Calculated results with some random noise added

Si (Fd-3m), vacancy-mediated Sn diffusion, diamond-cubic, on Si's site, paired with a vacancy of Si, charge 0
functional: approximate r2SCAN
remark: In r2SCAN, at the lowest form, the triplet lies only +0.04 eV from the closed shell before it relaxes, and it has a path only in the smaller cell
hopping barrier for long-range diffusion (in all three dimensions): 1.29 eV

cuprite Cu2O, +1 state of interstitial Mn atoms, unpaired electrons: 4
functional: approximate r2SCAN
remark: In r2SCAN a form with the displaced host atom further from the guest, or the host further rearranged, lies up to 0.3 eV below the lowest compact form
rate-limiting migration barrier (in all three dimensions): 0.29 eV

rhombohedral LiTaO3, S(i), q = +2
functional: approximate r2SCAN
activation energy for migration (in all three dimensions): 1.2 eV

rutile GeO<sub>2</sub>, vanadium diffusing interstitially, q=+2, unpaired electrons: 3
functional: approximate DFT-r2SCAN
ΔE<sub>m</sub> ([0 0 1] direction): 1.12 eV

ZrSiO4 (I41/amd), Ga_i in the +3 charge state, zircon-type
functional: approximate HSE06
long-range migration barrier (along [0 0 1]): 0.45 eV

LaAlO3, Li_i(+1), rhombohedral
functional: approximate r2SCAN
migration enthalpy (in all three dimensions): 0.43 eV

In0.5Ga0.5As, with In and Ga in alternate (001) planes (the real alloy is mostly random), interstitial La atoms in charge state +3
functional: approximate r2SCAN
long-range migration barrier (within the (0 0 1) plane): 1.16 eV

hafnon, HfSiO4, Cl(i) in the -1 charge state
functional: approximate r2SCAN
remark: In r2SCAN a form with the displaced host atom further from the guest, or the host further rearranged, lies up to 0.6 eV below the lowest compact form
hopping barrier for long-range diffusion (along [0 0 1]): 0 eV

θ-Al2O3, substitutional Zn on the Al sublattice diffusing with a Al vacancy [-4]
functional: approximate HSE06
remark: The guest and the vacancy have formal charges of one sign, so they may repel, and be kept together only by the definition
hopping barrier for long-range diffusion (along [0 1 0]): 2.1 eV

GaP (F-43m), Ti hopping via vacancies, zinc-blende, on Ga's site, paired with a vacancy of Ga, charge -2
functional: approximate r2SCAN
kinetic barrier to long-range diffusion (in all three dimensions): 2.02 eV

CaF2, interstitial P, q = -1, fluorite-type
functional: approximate r2SCAN
migration barrier (within the (1 1 1) plane): 0.23 eV

CdTe (F-43m), Sb atom at an interstitial site carrying total charge +3, zinc-blende
functional: approximate r2SCAN
migration enthalpy (in all three dimensions): 0.47 eV

TiO2, Cl interstitial [-1], rutile
functional: approximate r2SCAN
remark: r2SCAN's barrier changed by +0.42 eV from the smaller supercell to the larger, so it may not be converged in the cell's size; In r2SCAN another form that isn't compact lies up to 0.5 eV below the one that the barrier counts from
migration barrier (in all three dimensions): 1.72 eV

SiC (P63mc), Bi migration by the vacancy mechanism, 4H, on Si's site, paired with a vacancy of Si, charge +1, unpaired electrons: 2
functional: approximate r2SCAN
migration barrier (within the (0 0 1) plane): 6.49 eV

HfO2, Au atom at an interstitial site in charge state +3, monoclinic
functional: approximate r2SCAN
migration barrier (in all three dimensions): 4.13 eV

Mo (Im-3m), Mo-site Re with an adjacent Mo vacancy, bcc
functional: approximate r2SCAN
hopping barrier for long-range diffusion (in all three dimensions): 1.63 eV

CoSi2 (Fm-3m), interstitially diffusing C, fluorite-type
functional: approximate r2SCAN
remark: The final single points moved r2SCAN's barrier by -0.31 eV, so it depends on the k-points, or on which electronic state a run finds; In r2SCAN a form with the displaced host atom further from the guest, or the host further rearranged, lies up to 0.5 eV below the lowest compact form
diffusion barrier (at least along [0 1 1]): 0.94 eV